Predictions of a model fitted to DFT for known or invented materials (not simulated directly)

ML-r2SCAN predicts that the amorphous SiO2/HfO2 interface with 3.6×10¹⁴ cations per cm² (50% Ce, 50% Li) added as an oxide layer (remark: a learned potential made the glass; this method failed a lab check; the HfO2 is largely crystalline) has a V_th shift of -0.726 V.
ML-r2SCAN predicts that amorphous SiO2/HfO2 with an oxide layer of 50% Dy and 50% Tc (remark: a learned potential made the glass; this method failed a lab check; the HfO2 is largely crystalline) has a V_th shift of -0.288 V.
ML-r2SCAN predicts that the amorphous SiO2/HfO2 interface with 3.6×10¹⁴ cations per cm² (50% Pa, 50% Ta) added as an oxide layer (remark: a learned potential made the glass; this method failed a lab check; the HfO2 is largely crystalline) has a V_th shift of -0.208 V.
ML-r2SCAN predicts that the a-SiO2/a-HfO2 heterostructure with a ternary oxide interlayer of 75 cation% Zr and 25 cation% Al (remark: a learned potential made the glass; this method failed a lab check; the HfO2 is largely crystalline) has a V_th shift of -0.028 V.